Output of a DFT surrogate for known or invented materials

ML-DFT (r2SCAN) gives CaLa2Zn2 [No. 127] a Young's modulus of elasticity of 39.8 GPa.

ML-r2SCAN+rVV10 gives Zr2TeS [P-6m2] a Young's modulus of elasticity of 185 GPa.